Estimates from a network trained on simulations for known or invented materials

ML-r²SCAN run on NdCrB4 [Pbam] finished: universal anisotropic index = 0.102
ML-r²SCAN+rVV10 shifted to the HSE06 gap run on Ra3V6ZnSb2O24 [P1, no. 1] finished: ideal solar cell efficiency η (thickness L = 0.5 μm, direct absorption) = 0.0 %
ML-r²SCAN+rVV10 run on Sc4IrIn3 [P4/mmm, no. 123] finished: root-mean-square Fermi velocity = 4.49 ×10⁵ m/s
ML-r²SCAN+U+rVV10 run on NH4VBr3 [P63] finished: mean sound speed = 1.69 km/s
ML-r²SCAN run on Sc12Si2Bi6Te3As7 [Cmcm, no. 63] finished: elastic constant C12 = 35 GPa
ML-r²SCAN run on Sc5C [R-3m] finished: avg. Im ε_inter for λ from 800 to 2500 nm = 24.4
ML-r²SCAN with HSE06 band edges run on stannite copper magnesium tin sulfide, nitrogen at the sulfur position, optimal growth conditions for forming the defect (remark: further charges may be stable) finished: E_form at the VBM (q = 0) = 2.98 eV
ML-r²SCAN run on Ca3Ag8Au [R-3m] finished: plasmonic figure of merit −ε′/ε″ at 633 nm = 2.35